Values estimated by a neural network for possibly hypothetical materials.

triclinic Ba₅NbW₄O₉F₂₁ [P1] / ML-r2SCAN meta-GGA / bulk modulus 44 GPa
cubic Ca₁₀Y₂InGe₁₀(110) slab [I4̄3m] / ML-r2SCAN meta-GGA / surface energy 0.8 J/m2